Machine-learning estimates for known or invented materials (not simulated directly)

| Crystal | Space group | System | Method | Remark | Result |
|---|---|---|---|---|---|
| amorphous Co45Sr27Hf23Zr5 oxide | - | - | ML-DFT-r2SCAN | a learned potential made the glass | ε_s 15 |
| WMoSe4 | P-6m2, #187 | F substituting for Se (F_Se) | ML-DFT-HSE06 | further charges may be stable | (+1/0) defect level above the top of the valence band 0.6 eV |
| CeZn(203) slab | P4/nmm, #129 | - | ML-DFT-PBEsol | - | WF 3.2 eV |
| CaBr2·6H2O | P321, #150 | I substituting for O (I_O) | ML-r²SCAN+rVV10 with HSE06 band edges | further charges may be stable | (+1/0) defect level above the top of the valence band 2.9 eV |
| YNbTe4 bilayer | - | - | ML-r²SCAN+rVV10 | this method failed a lab check | W_sep 0.32 J/m² |
| iron | P6_3/mmc, #194 | single arsenic impurity atom | ML-DFT-r2SCAN | - | enthalpy of solution from the pure element 0.0 eV |
| a-Al0.46W0.34Ge0.2O2.11 | - | - | ML-r²SCAN+rVV10 | a learned potential made the glass | elastic modulus 62 GPa |
| crystalline Hf3WC4 on amorphous HfSiO4 with 7 O/nm² between them | - | - | ML-DFT-r2SCAN | a learned potential made the glass; this method failed a lab check | effective work function (EWF) 4.1 eV |
| VW4Ti4 | Fmmm, #69 | - | ML-DFT-r2SCAN | - | incompressibility 192 GPa |
| AgAuCdHfSe4(103) slab | I-4, #82 | - | ML-DFT-r2SCAN | - | E_surf 0.3 J/m² |
| TaAs (001)/YScO3 (001) | - | - | ML-r²SCAN+rVV10 with HSE06 band edges | this method failed a lab check | Schottky barrier height for electrons 2.2 eV |
| SrF2 (110) covered by Ir (001) | - | - | ML-r²SCAN+rVV10 with HSE06 band edges | - | Schottky barrier height for electrons 4.5 eV |
| Fm-3m Ag(100) on P63mc BeO(10-10) | - | - | ML-r²SCAN+rVV10 with HSE06 band edges | this method failed a lab check | Schottky barrier height for electrons 5.0 eV |
| Ti2Sn3O10 | P6/mmm, #191 | - | ML-DFT-r2SCAN | - | mean linear CTE at 300 K 5 ×10⁻⁶ K⁻¹ |
| CsAsO3 | P-1, #2 | - | ML-DFT-r2SCAN | - | shear modulus of elasticity 8 GPa |
| a-Te0.68Ge0.21S0.11 | - | - | ML-r²SCAN with HSE06's shift | a learned potential made the glass; this method failed a lab check | predicted optical gap E_opt from Tauc extrapolation 0.7 eV |